To the reader: each result here is what a machine-learned model estimates the named functional would give, not a calculation or measurement. Some random noise has been added.

For Sb occupying one Si site at the boundary between Si (111) and a film of BeAu (remark: an idealized interface), we find the ML-estimated r2SCAN energy of segregation (dopant at the optimal interface site minus dopant in the semiconductor) to be -0.59 eV.
The segregation energy (final minus initial energy as the dopant leaves the semiconductor interior for the best interface site) that ML-estimated r2SCAN assigns to ZrMo2 (relaxed from COD 1522745) on Si (110) with Cu at an interstitial site at the interface (remark: an idealized interface) is -2.03 eV.
For one Al atom in an interstitial position at the junction of NiGe and Si (111) (remark: an idealized interface), the ML-estimated r2SCAN segregation energy per atom (most stable interface position minus a position inside the semiconductor) is -2.4 eV.
The entry for a single Ag interstitial where YGe (CrB type) meets Si (111) (remark: an idealized interface) records the ML-estimated r2SCAN best-site segregation energy (interface minus semiconductor interior) as -1.11 eV.
Question: For interstitial Zr at the boundary between Si (111) and a film of Fe3Si (remark: an idealized interface), what is the segregation energy (energy change on moving the dopant from inside the semiconductor to its most stable interface site) in ML-estimated r2SCAN? Answer: -3.4 eV.
Turning to a single Ag interstitial at the Ge (001) face beneath a layer of ZrSi2 (C49) (remark: an idealized interface), the ML-estimated r2SCAN interface segregation energy amounts to -1.7 eV.
For reference, the ML-estimated r2SCAN bulk-to-interface transfer energy (dopant energy at the best interface site minus that in the semiconductor) for W at an interstitial site at the Si (111) face beneath a layer of V3B2 (remark: an idealized interface) is about -3.0 eV.
This section concerns an extra Zr atom between lattice sites in the interfacial region of Sn (white tin)/Ge (111) (remark: an idealized interface), whose segregation energy per dopant atom in ML-estimated r2SCAN is -1.7 eV.
For P at a site normally held by Si at the junction of RuO2 and Si (110) (remark: an idealized interface), the ML-estimated r2SCAN segregation energy (negative when the best interface site is more stable than a site inside the semiconductor) is about -0.70 eV.
The ML-estimated r2SCAN value of the dopant segregation energy (best interface site relative to the semiconductor interior, negative if the interface is preferred) for the Cr3Ga/Si (110) interface with the Ta interstitial (remark: an idealized interface) is -4.12 eV.
The value we adopt for the ML-estimated r2SCAN dopant segregation energy of the Ge_Si substitutional defect located at the Si (001)/a-Zn0.7Zr0.3O1.3 boundary (remark: an idealized interface; a learned potential made the glass) is -0.2 eV.
We report the ML-estimated r2SCAN best-site segregation energy (interface minus semiconductor interior) for a single Be atom replacing Ge at the buried interface of La (fcc)-covered Ge (001) (remark: an idealized interface) as about -1.3 eV.
With ML-estimated r2SCAN, the energy of segregation (dopant at the optimal interface site minus dopant in the semiconductor) for substitutional S on the Ge site at an interface site in the Ru/Ge (111) stack (remark: an idealized interface) is -2.7 eV.
For a system consisting of the P-on-Si substitution at the interface between Pd2Ga and Si (110) (remark: an idealized interface), the ML-estimated r2SCAN dopant segregation energy (best interface site relative to the semiconductor interior, negative if the interface is preferred) is about -1.4 eV.
This section concerns Ag at an interstitial site at the buried interface of IrGe (MnP type)-covered Si (111) (remark: an idealized interface), whose energy of segregation (dopant at the optimal interface site minus dopant in the semiconductor) in ML-estimated r2SCAN is about -2.2 eV.
System: Ni at an interstitial site sitting between the Ga film and the Si (111) surface (remark: an idealized interface); functional: ML-estimated r2SCAN; energy of segregation (dopant at the optimal interface site minus dopant in the semiconductor): about -1.6 eV.
